{"formula": "amorphous Si53Al25Y22 oxynitride with 30% N", "xc": "ML-r²SCAN+rVV10", "remark": "a learned potential made the glass", "Young's modulus [GPa]": 130}
{"formula": "amorphous Sb38Te53Se9", "xc": "ML-r²SCAN+rVV10", "remark": "a learned potential made the glass", "Young's modulus [GPa]": 20.3}
{"formula": "glassy Ga₀.₆₁Sn₀.₂₉Zn₀.₀₅Al₀.₀₅O₁.₆₂", "xc": "ML-r²SCAN+rVV10", "remark": "a learned potential made the glass", "Young's modulus [GPa]": 126}
{"formula": "glassy S₂₇Se₃₈Te₁₀Ti₂₅", "xc": "ML-r²SCAN+rVV10", "remark": "a learned potential made the glass", "Young's modulus [GPa]": 30.7}
{"formula": "glassy Si₀.₆₂Ga₀.₂₆K₀.₁₂O₁.₆₉", "xc": "ML-r²SCAN+rVV10", "remark": "a learned potential made the glass", "Young's modulus [GPa]": 54}
{"formula": "amorphous Zn45S29Te26", "xc": "ML-r²SCAN+rVV10", "remark": "a learned potential made the glass", "Young's modulus [GPa]": 39.7}
{"formula": "glassy As₂₇Ge₂₇Se₃₈Te₈", "xc": "ML-r²SCAN+rVV10", "remark": "a learned potential made the glass", "Young's modulus [GPa]": 23.0}
{"formula": "amorphous Co49Fe28Al19Si4", "xc": "ML-DFT (r2SCAN)", "remark": "a learned potential made the glass; the modulus is about 15% above a fully relaxed glass's", "Young's modulus [GPa]": 158}